Estimates for ideal, clean interfaces

La(111) bonded to MgTiO$_{3}$(10$\bar{1}$4) was studied in ML-predicted r2SCAN+rVV10 (remark: this method failed a lab check: a work of adhesion's change between two substrates), where its work of separation equals 1.5 J/m².
palmierite-type Sr$_{3}$V$_{2}$O$_{8}$(01$\bar{1}$2)/orthorhombic Sb$_{2}$S$_{3}$(100) was studied in ML-predicted r2SCAN+rVV10, where its work of separation equals 0.41 J/m².
tetragonal WB(001)/cubic BaNbO$_{3}$(110) was studied in ML-predicted r2SCAN+rVV10, where its work of separation equals 1.62 J/m².
hexagonal Ti$_{2}$InN(0001)/trigonal Ti$_{3}$O(10$\bar{1}$1) was studied in ML-predicted r2SCAN+rVV10, where its work of separation equals 3.86 J/m².
Within ML-predicted r2SCAN+rVV10, orthorhombic TcP$_{3}$(100)/orthorhombic BaCu$_{2}$S$_{2}$(100) is found to have a work of separation of 1.41 J/m².
hexagonal AlB$_{2}$(10$\bar{1}$2)/cubic TmMg(100) was studied in ML-predicted r2SCAN+rVV10, where its work of separation equals 3.5 J/m².
Within ML-predicted r2SCAN+rVV10, hexagonal Hf(0001)/cubic Ni$_{3}$Ge(111) is found to have a work of separation of 4.55 J/m².
Within ML-predicted r2SCAN+rVV10, SiC(111)B (F$\bar{4}$3m)/trigonal TiS$_{2}$(0001) is found to have a work of separation of 1.05 J/m².
Ba(110) bonded to OsB$_{2}$(210) was studied in ML-predicted r2SCAN+rVV10 (remark: this method has passed no lab check, and failed one on pairs that react), where its work of separation equals 2.12 J/m².
Within ML-predicted r2SCAN+rVV10, cubic CaS(100)/defect chalcopyrite ZnAl$_{2}$Se$_{4}$(001) is found to have a work of separation of 0.77 J/m².
hexagonal Hf(0001)/hexagonal CuAlO$_{2}$(10$\bar{1}$0) was studied in ML-predicted r2SCAN+rVV10 (remark: this method failed a lab check: work of separation), where its work of separation equals 2.71 J/m².
R3m RbIO3(11-20) on P42/m PdS(101) was studied in ML-predicted r2SCAN+rVV10, where its work of separation equals 0.83 J/m².